Surrogate-model predictions for materials that may not exist (not first-principles results).

ZrRb2F6 in P213, cubic by ML-r2SCAN (remark: without LO-TO splitting) -> highest zone-center phonon frequency 566 cm-1
AlAs0.8125P0.1875/InAs0.1875P0.8125 on AlP(001) by ML-HSE06 + spin-orbit coupling (remark: this method failed a lab check) -> hole barrier from the first layer into the second -0.51 eV
Mg2ZnSb2 in Ibam, interstitial Mg, in the growth that favours it most by ML-r2SCAN+rVV10 with HSE06 band edges (remark: further charges may be stable) -> formation energy with Fermi level in mid gap 1.49 eV
SrPd2La3 in C2/m, monoclinic by ML-r2SCAN -> formation energy -0.54 eV/atom
Ba2SnSe3F2 in Pnma, orthorhombic, (011) facet by ML-r2SCAN -> ionization energy 4.98 eV
osmium on top of a-SiO2 by ML-r2SCAN (remark: a learned potential made the glass) -> unrelaxed work of separation 0.82 J/m²
SiO2/HfO2 (amorphous, oxide dipole layer with Ce/Tm = 75/25) by ML-r2SCAN (remark: a learned potential made the glass; this method failed a lab check; the HfO2 is largely crystalline) -> threshold shift -0.428 V
Ca3Zn3Co3O14 in Pmmn, orthorhombic by ML-r2SCAN+U -> formation energy -1.61 eV/atom
YInO3/La0.5Y0.5ScO3 on Ca0.5Pb0.5Zr0.5Ge0.5O3(001) by an ML model of a dielectric-dependent hybrid + spin-orbit coupling (remark: this method failed a lab check) -> electron barrier from the first layer into the second 1.28 eV
Ti(NO3)3·6H2O in P-1, triclinic by ML-r2SCAN+rVV10 -> mean electron effective mass 19.4 m_e
OsSiAsP in Pnma, orthorhombic by ML-r2SCAN -> electronic permittivity by r2SCAN 16.4
1L lead iodide on a gold (111) electrode by ML-r2SCAN+rVV10 -> unrelaxed work of separation 0.40 J/m²
amorphous Ta36W38Se26 by ML-r2SCAN with HSE06's shift (remark: a learned potential made the glass; this method failed a lab check) -> predicted Tauc gap 2.55 eV
ordered Ge0.25Si0.75S in I-42m, tetragonal by ML-r2SCAN -> formation energy -0.37 eV/atom
amorphous Ge5Se61Te34 by ML-r2SCAN+rVV10 (remark: a learned potential made the glass) -> density 4.86 g/cm³
YNiAl2 in Cmcm, orthorhombic by ML-r2SCAN, quasi-harmonic to first order -> mean linear thermal expansion at 300 K by r2SCAN 10.1 10⁻⁶/K